Estimates for ideal, clean interfaces

{"compound": "ZnCr2O4(100) on a KSmS2(10-14) substrate", "method": "ML-predicted r²SCAN+rVV10", "work of interfacial separation [J/m²]": 1.3}
{"compound": "NbIr3(100) on a NiSb(10-10) substrate", "method": "ML-predicted r²SCAN+rVV10", "work of interfacial separation [J/m²]": 3.06}
{"compound": "Ca3SiO(001) on a HgCdTe2(100) [zincblende (110)] substrate", "method": "ML-predicted r²SCAN+rVV10", "work of interfacial separation [J/m²]": 1.39}
{"compound": "TbZn(100) on a ThS2(001) substrate", "method": "ML-predicted r²SCAN+rVV10", "remark": "this method failed a lab check: work of separation", "work of interfacial separation [J/m²]": 2.28}
{"compound": "WS2(0001) on a BaMg2Sb2(0001) substrate", "method": "ML-predicted r²SCAN+rVV10", "work of interfacial separation [J/m²]": 0.39}
{"compound": "TiRu(100) on a UO3(110) substrate", "method": "ML-predicted r²SCAN+rVV10", "remark": "this method failed a lab check: work of separation", "work of interfacial separation [J/m²]": 3.28}
{"compound": "Fm-3m Co(100) on Cmc21 Si2N2O(010)", "method": "ML-predicted r²SCAN+rVV10", "remark": "this method failed a lab check: work of separation", "work of interfacial separation [J/m²]": 2.31}
{"compound": "Pmmn TaNi3(010) on R3m InSe(0001)", "method": "ML-predicted r²SCAN+rVV10", "remark": "this method failed a lab check: work of separation", "work of interfacial separation [J/m²]": 1.59}
{"compound": "Nb3Ge(100) on a MoP(10-10) substrate", "method": "ML-predicted r²SCAN+rVV10", "work of interfacial separation [J/m²]": 3.6}
{"compound": "P63/mmc Ti2GaC(0001) on I-42d CuAlTe2(103)", "method": "ML-predicted r²SCAN+rVV10", "remark": "this method failed a lab check: work of separation", "work of interfacial separation [J/m²]": 2.82}
{"compound": "Ag(111) on a NiF2(100) substrate", "method": "ML-predicted r²SCAN+rVV10", "remark": "this method failed a lab check: work of separation", "work of interfacial separation [J/m²]": 0.55}
{"compound": "LaMg2(100) on a RuAs2(101) substrate", "method": "ML-predicted r²SCAN+rVV10", "remark": "this method failed a lab check: work of separation", "work of interfacial separation [J/m²]": 2.8}
{"compound": "ZrNi3(0001) on a CdCN2(01-12) substrate", "method": "ML-predicted r²SCAN+rVV10", "remark": "this method failed a lab check: work of separation", "work of interfacial separation [J/m²]": 1.47}
{"compound": "La(001) on a rutile-structured GeO2(110) substrate", "method": "ML-predicted r²SCAN+rVV10", "remark": "this method failed a lab check: a work of adhesion's change between two substrates", "work of separation (WoS) [J/m²]": 2.62}
{"compound": "Fm-3m Rh(100) on Fm-3m ErSb(100)", "method": "ML-predicted r²SCAN+rVV10", "work of interfacial separation [J/m²]": 3.2}
{"compound": "RuB2(110) on a CuAu(110) substrate", "method": "ML-predicted r²SCAN+rVV10", "work of interfacial separation [J/m²]": 3.03}